1. CaB₁₂N₂ [Imma, No. 74]: ML-DFT-r2SCAN linear birefringence 0.086